Machine-learning estimates for materials that may not exist (not first-principles results).

ML-HSE06+SOC gives the interface of In0.25Ga0.75As0.125Sb0.875 with Al0.0625Ga0.9375Sb, coherently strained to (110)-oriented InAs (remark: this method failed a lab check) a hole barrier from the first layer into the second of 0.03 eV.